According to ML-r²SCAN with HSE06 band edges, Ti replacing Mn in ordered MnSe0.5S0.5 [P-4m2] (in the growth that favours it most) (remark: further charges may be stable) has a formation energy with Fermi level at valence band top (charge +2) of -0.48 eV. According to ML-r²SCAN+rVV10 with HSE06 band edges, a Se vacancy in AgIn2AsSe2 [I-4m2] (in the growth that favours it most) (remark: further charges may be stable) has a formation energy with Fermi level at valence band top (charge +2) of 1.62 eV. At the ML-r²SCAN+rVV10 with HSE06 band edges level, a Mg vacancy in ordered Mg0.5Cd0.5S [P3m1] (in the growth that favours it most) (remark: further charges may be stable) shows a formation energy with Fermi level at valence band top (charge +2) of 1.16 eV. At the ML-r²SCAN+rVV10 with HSE06 band edges level, a Te-on-Zn antisite in MgZn2Te3 [Cc] (in the growth that favours it most) (remark: further charges may be stable) shows a formation energy with Fermi level at valence band top (charge +2) of 0.99 eV. At the ML-r²SCAN with HSE06 band edges level, Ge on Mg's site in Mg2GeSiP4 [I-4] (in the growth that favours it most) (remark: further charges may be stable) shows a formation energy with Fermi level at valence band top (charge +2) of -1.12 eV. At the ML-r²SCAN with HSE06 band edges level, an O vacancy in Sn7PdO16 [Immm] (in the growth that favours it most) (remark: further charges may be stable) shows a formation energy with Fermi level at valence band top (charge +2) of -1.64 eV. According to ML-r²SCAN with HSE06 band edges, a Mg-on-S antisite in MgBeS2 [Pna21] (in the growth that favours it most) (remark: further charges may be stable) has a formation energy with Fermi level at valence band top (charge +2) of -1.78 eV. At the ML-r²SCAN with HSE06 band edges level, a N vacancy in MgZr2O2N2 [Pbcn] (in the growth that favours it most) (remark: further charges may be stable) shows a formation energy with Fermi level at valence band top (charge +2) of -2.55 eV. According to ML-r²SCAN+rVV10 with HSE06 band edges, a Sn vacancy in BaAl4SnTe8 [C2] (in the growth that favours it most) (remark: further charges may be stable) has a formation energy with Fermi level at valence band top (charge +2) of 1.04 eV. At the ML-r²SCAN+rVV10 with HSE06 band edges level, interstitial Te in HgBa3Te4 [P-43m] (in the growth that favours it most) (remark: further charges may be stable) shows a formation energy with Fermi level at valence band top (charge +2) of 0.30 eV. At the ML-r²SCAN with HSE06 band edges level, Ce on Zn's site in Ag2ZnGeS4 [I-4] (in the growth that favours it most) (remark: further charges may be stable) shows a formation energy with Fermi level at valence band top (charge +2) of 0.27 eV. According to ML-r²SCAN with HSE06 band edges, Si vacancy in NaGaSiO4 [Pna21] (in the growth that favours it most) (remark: further charges may be stable) has a formation energy with Fermi level at valence band top (charge +2) of 2.66 eV. According to ML-r²SCAN with HSE06 band edges, Mn replacing In in epsilon-indium(III) sulfide (in the growth that favours it most) (remark: further charges may be stable) has a formation energy with Fermi level at valence band top (charge +2) of -0.35 eV. According to ML-r²SCAN+rVV10 with HSE06 band edges, a Mg self-interstitial in ordered Mg0.5Cd0.5Se [I-42d] (in the growth that favours it most) (remark: further charges may be stable) has a formation energy with Fermi level at valence band top (charge +2) of -1.62 eV. According to ML-r²SCAN+rVV10 with HSE06 band edges, a Li-on-K antisite in K2LiBAs2 [Cmce] (in the growth that favours it most) (remark: further charges may be stable) has a formation energy with Fermi level at valence band top (charge +2) of 1.51 eV. According to ML-r²SCAN with HSE06 band edges, Ca replacing La in monoclinic lanthanum vanadate (in the growth that favours it most) (remark: further charges may be stable) has a formation energy with Fermi level at valence band top (charge +2) of -0.08 eV. At the ML-r²SCAN with HSE06 band edges level, O on F's site in CdAu2F8 [P21/c] (in the growth that favours it most) (remark: further charges may be stable) shows a formation energy with Fermi level at valence band top (charge +2) of 1.41 eV. At the ML-r²SCAN with HSE06 band edges level, Ga replacing O in Ca6SnO8 [Fm-3m] (in the growth that favours it most) (remark: further charges may be stable) shows a formation energy with Fermi level at valence band top (charge +2) of -0.99 eV. According to ML-r²SCAN with HSE06 band edges, interstitial O in Ga3O3(AsO4) [R3m] (in the growth that favours it most) (remark: further charges may be stable) has a formation energy with Fermi level at valence band top (charge +2) of 1.15 eV. According to ML-r²SCAN with HSE06 band edges, a P self-interstitial in chalcopyrite magnesium germanium phosphide (in the growth that favours it most) (remark: further charges may be stable) has a formation energy with Fermi level at valence band top (charge +2) of 1.85 eV. According to ML-r²SCAN with HSE06 band edges, O vacancy in Ga2O3 [Ia-3] (in the growth that favours it most) (remark: further charges may be stable) has a formation energy with Fermi level at valence band top (charge +2) of -5.03 eV. According to ML-r²SCAN+rVV10 with HSE06 band edges, a S self-interstitial in KSbSeS [P-1] (in the growth that favours it most) (remark: further charges may be stable) has a formation energy with Fermi level at valence band top (charge +2) of 0.25 eV. At the ML-r²SCAN with HSE06 band edges level, a Ga vacancy in CaGa(BO3)F2 [P63/m] (in the growth that favours it most) (remark: further charges may be stable) shows a formation energy with Fermi level at valence band top (charge +2) of 4.54 eV. At the ML-r²SCAN with HSE06 band edges level, N replacing O in weberite-type calcium pyroantimonate (in the growth that favours it most) (remark: further charges may be stable) shows a formation energy with Fermi level at valence band top (charge +2) of 1.13 eV. According to ML-r²SCAN with HSE06 band edges, interstitial O in Zn8O7S [F-43m] (in the growth that favours it most) (remark: further charges may be stable) has a formation energy with Fermi level at valence band top (charge +2) of 2.52 eV. According to ML-r²SCAN with HSE06 band edges, a Si vacancy in BeCdSi2P4 [I-4] (in the growth that favours it most) (remark: further charges may be stable) has a formation energy with Fermi level at valence band top (charge +2) of 0.94 eV. According to ML-r²SCAN with HSE06 band edges, N replacing O in yttrium niobate [C2/c] (in the growth that favours it most) (remark: further charges may be stable) has a formation energy with Fermi level at valence band top (charge +2) of -1.07 eV. According to ML-r²SCAN with HSE06 band edges, N on Sb's site in TiCoSb [F-43m] (in the growth that favours it most) (remark: further charges may be stable) has a formation energy with Fermi level at valence band top (charge +2) of 5.53 eV. At the ML-r²SCAN with HSE06 band edges level, Te replacing Cl in neodymium oxychloride [P4/nmm] (in the growth that favours it most) (remark: further charges may be stable) shows a formation energy with Fermi level at valence band top (charge +2) of -1.68 eV. According to ML-r²SCAN with HSE06 band edges, Hf vacancy in Hf3TiO8 [I-42m] (in the growth that favours it most) (remark: further charges may be stable) has a formation energy with Fermi level at valence band top (charge +2) of 3.43 eV. According to ML-r²SCAN with HSE06 band edges, Ti replacing La in LAO [Cmcm] (in the growth that favours it most) (remark: further charges may be stable) has a formation energy with Fermi level at valence band top (charge +2) of -1.76 eV. According to ML-r²SCAN with HSE06 band edges, N on O's site in LaSb5O12 [R-3m] (in the growth that favours it most) (remark: further charges may be stable) has a formation energy with Fermi level at valence band top (charge +2) of 1.95 eV.